Learned estimates of DFT results for known or invented materials (not simulated directly).

Calculations on SrMg6Ti4O15 (space group P21/c) with ML-r2SCAN meta-GGA yield an ε_∞ (r2SCAN) of 4.15.

Calculations on Ba8O32PdSn7Sr8 (space group No. 82) with ML-HSE06 hybrid DFT yield an electronic contribution to the dielectric constant of 4.02.

Calculations on Al2As6Ba3Bi2In4 (space group No. 122) with ML-HSE06 hybrid DFT yield an electronic contribution to the dielectric constant of 11.8.

With ML-HSE06 hybrid DFT, we obtain for GaLiSe2 (space group No. 8) an electronic contribution to the dielectric constant of 5.24.

Calculations on Dion–Jacobson Ba2CsNb3O10 with ML-HSE06 hybrid DFT yield an electronic contribution to the dielectric constant of 4.21.

With ML-r2SCAN meta-GGA, we obtain for Ba5O15Ta4 (space group No. 165) an electronic contribution to the dielectric constant of 4.34.

Calculations on Sc2SiAg2SnTe8 (space group I-4) with ML-HSE06 hybrid DFT yield an electronic contribution to the dielectric constant of 8.8.

Calculations on Be2CaN2 (space group No. 164) with ML-r2SCAN meta-GGA yield an electronic contribution to the dielectric constant of 5.00.

With ML-r2SCAN meta-GGA, we obtain for AlNiS4Sc (space group No. 11) an ε_∞ (r2SCAN) of 7.86.

With ML-r2SCAN meta-GGA, we obtain for C7H6F2 (space group No. 14) an electronic contribution to the dielectric constant of 2.64.

With ML-r²SCAN and r²SCAN+rVV10, we obtain for Mg5Sn2Sb6 (space group Pc) an electronic contribution to the dielectric constant of 12.0.

Calculations on Ho2Be2GeO7 (space group P-421m) with ML-r²SCANh yield an electronic contribution to the dielectric constant of 3.41.

With ML-r²SCAN and r²SCAN+rVV10, we obtain for FrTbGeS4 (space group Cmc21) an electronic contribution to the dielectric constant of 4.62.

Calculations on O6P2Zn3 (space group No. 55) with ML-r2SCAN meta-GGA yield an electronic contribution to the dielectric constant of 3.03.

Calculations on As3In5Te3 (space group No. 25) with ML-r2SCAN meta-GGA yield an ε_∞ (r2SCAN) of 11.1.

Calculations on La2O8Ti2Zn (space group No. 115) with ML-r2SCAN meta-GGA yield an electronic contribution to the dielectric constant of 4.73.

With ML-r²SCAN and HSE06, we obtain for Li8TlPb2BiO12 (space group P2) an electronic contribution to the dielectric constant of 4.15.

Calculations on Ag3Mg9O22P3Zn4 (space group No. 166) with ML-r²SCANh yield an electronic contribution to the dielectric constant of 3.30.

With ML-r²SCANh, we obtain for As4Bi2Hf6O21 (space group No. 146) an electronic contribution to the dielectric constant of 4.13.

With ML-r²SCAN+U and HSE06, we obtain for Bi2O9U2 (space group No. 159) an electronic contribution to the dielectric constant of 5.06.

With ML-r2SCAN meta-GGA, we obtain for Hg2Sc2Se2Te3 (space group No. 63) an ε_∞ (r2SCAN) of 11.0.

Calculations on BaNb3O7N (space group Cm) with ML-HSE06 hybrid DFT yield an electronic contribution to the dielectric constant of 4.74.

Calculations on AlBeO6ScSn (space group No. 33) with ML-HSE06 hybrid DFT yield an electronic contribution to the dielectric constant of 3.55.

With ML-HSE06 hybrid DFT, we obtain for AlCaNbO6Sr (space group No. 46) an electronic contribution to the dielectric constant of 4.00.

Calculations on Bi6CdO20P4 (space group No. 25) with ML-r2SCAN meta-GGA yield an electronic contribution to the dielectric constant of 4.26.

Calculations on Ca5CdO6 (space group C2/m) with ML-r2SCAN meta-GGA yield an electronic contribution to the dielectric constant of 3.74.

Calculations on AlGaTe4Zn (space group No. 82) with ML-HSE06 hybrid DFT yield an electronic contribution to the dielectric constant of 7.90.

Calculations on Ba2O4V (space group No. 14) with ML-HSE06 hybrid DFT yield an electronic contribution to the dielectric constant of 3.69.

With ML-r2SCAN meta-GGA, we obtain for Pd3S8Ta2 (space group No. 55) an ε_∞ (r2SCAN) of 10.9.

Calculations on ClTl (space group No. 63) with ML-r2SCAN meta-GGA yield an ε_∞ (r2SCAN) of 4.72.

Calculations on Th6H3N7 (space group Pm) with ML-r2SCAN meta-GGA yield an ε_∞ (r2SCAN) of 7.58.

Calculations on O3ScY (space group No. 15) with ML-r2SCAN meta-GGA yield an ε_∞ (r2SCAN) of 4.04.